Estimated by a model fitted to DFT

Compound & Symmetry & System & Method & Remark & Result \\
\hline
monoclinic hafnium oxide & - & Br–N defect pair (BrO–NO) & estimated HSE06 & shallow levels aren't counted & (4+/5+) level relative to the valence band maximum 1.04 eV \\
baddeleyite (zirconia) & - & La–Co defect pair (La$_\text{Zr}$–Co$_\text{i}$) & ML-predicted HSE06 & shallow levels aren't counted & (2-/-) level relative to the valence band maximum 4.98 eV \\
4H-silicon carbide & P6$_{3}$mc & Au–B defect pair (AuC–BC) & ML-predicted HSE06 & shallow levels aren't counted & (2-/-) level relative to the valence band maximum 2 eV \\
HZO (HfZrO$_{4}$) & Pc & Ag–Zn defect pair (AgZr–ZnHf), ordered alloy phase & estimated HSE06 & shallow levels aren't counted & (-/0) level relative to the valence band maximum 0.85 eV \\